MgP2 (space group P21/c), Mg migration by the vacancy mechanism, charge: 2, path: the easiest / ML-HSE06 on a learned potential's paths / E_m 0.82 eV
O6 Sn1 Ta2 (space group C2/c, monoclinic), migration of the Sn vacancy, ion charge: 2, path: the easiest / ML-r2SCAN on a learned potential's paths / E_m 1.48 eV
Ac1 Se3 Sn1 (space group P2₁/c, monoclinic), Se diffusing interstitially, path: the easiest / ML-HSE06 on a learned potential's paths / E_m 0.59 eV
C3 Se1 Y2 (space group C2/m, monoclinic), migration of the C vacancy, path: the easiest / ML-r2SCAN+rVV10 on a learned potential's paths / E_m 1.57 eV
ordered Mg₀.₂₅Zn₀.₇₅Se (space group P4̄3m, cubic), migration of the Zn vacancy, ion charge: 2, path: the easiest / ML-HSE06 on a learned potential's paths / E_m 1.09 eV
Ge2 Mo2 N5 (space group P6₃/mmc, hexagonal), migration of the Ge vacancy, path: the easiest / ML-r2SCAN on a learned potential's paths / E_m 1.77 eV
Cu1 Mg1 (space group Pm3̄m, cubic), Cu diffusing interstitially, path: the easiest / ML-r2SCAN on a learned potential's paths / E_m 0.07 eV
Cu1 S1 Sc1 Sr1 Te2 (space group P2₁/c, monoclinic), migration of the Cu vacancy, ion charge: 1, path: the easiest / ML-r2SCAN+rVV10 on a learned potential's paths / E_m 0.88 eV
Cr1 Rh2 Te4 (space group C2/m, monoclinic), Te diffusing interstitially, path: the easiest / ML-r2SCAN on a learned potential's paths / E_m 0.29 eV
Cu3 S2 Tl1 (space group Pbcn, orthorhombic), S diffusing interstitially, ion charge: 2, path: the easiest / ML-HSE06 on a learned potential's paths / E_m 0.60 eV
As2 Mg1 O5 (space group P1̄, triclinic), migration of the O vacancy, ion charge: -2, path: the easiest / ML-HSE06 on a learned potential's paths / E_m 0.82 eV
O9 Pb2 V3 (space group P2₁, monoclinic), migration of the Pb vacancy, ion charge: 2, path: the easiest / ML-HSE06 on a learned potential's paths / E_m 1.44 eV
Ag1 Te4 V2 (space group Fd3̄m, cubic), migration of the Te vacancy, path: the easiest / ML-r2SCAN on a learned potential's paths / E_m 0.71 eV
Se3 Si2 (space group P6₁22, hexagonal), Se diffusing interstitially, ion charge: 2, path: the easiest / ML-r2SCAN+rVV10 on a learned potential's paths / E_m 0.58 eV
tetragonal pentatungsten trisilicide, migration of the W vacancy, path: the easiest / ML-r2SCAN on a learned potential's paths / E_m 2.78 eV
LuAP (LuAlO₃) (space group P6₃cm, hexagonal), O diffusing interstitially, ion charge: 2, path: the easiest / ML-r2SCAN on a learned potential's paths / E_m 0.76 eV
Sb3 Y5 (space group P6₃/mcm, hexagonal), migration of the Y vacancy, path: the easiest / ML-r2SCAN+rVV10 on a learned potential's paths / E_m 1.34 eV
Ca1 O4 V2 (space group I4₁/a, tetragonal), Ca diffusing interstitially, ion charge: 2, path: the easiest / ML-r2SCAN+U on a learned potential's paths / E_m 0.32 eV
magnesium aluminate (MgAl₂O₄) (space group Fd3̄m, cubic), migration of the Mg vacancy, ion charge: 2, path: the easiest / ML-r2SCAN on a learned potential's paths / E_m 0.69 eV
Au1 K5 P2 (space group P6₃/mmc, hexagonal), migration of the P vacancy, ion charge: -2, path: the easiest / ML-r2SCAN+rVV10 on a learned potential's paths / E_m 1.40 eV
Ge3 Hf1 Mg1 O9 (space group P6̄c2, hexagonal), Mg diffusing interstitially, ion charge: 2, path: the easiest / ML-HSE06 on a learned potential's paths / E_m 1.63 eV
Zn3(BO3)(PO4) (space group Cm), Zn migration by the vacancy mechanism, charge: 2, path: the easiest / ML-r2SCAN on a learned potential's paths / E_m 0.69 eV
O6 Os1 Sr1 Ti1 (space group C2, monoclinic), migration of the Sr vacancy, ion charge: 3, path: the easiest / ML-r2SCAN on a learned potential's paths / E_m 1.77 eV
dimolybdenum nitride (Mo₂N) (space group Pbcn, orthorhombic), migration of the Mo vacancy, path: the easiest / ML-r2SCAN on a learned potential's paths / E_m 2.22 eV